Approximate values from a learned model (not simulated directly).

[ML-GGA-PBEsol] Tc2OsSb(0001) surface (P-6m2): work function Φ = 4.83 eV
[ML-r²SCAN] NbZn (P4/mmm), (101) surface: work function Φ = 4.49 eV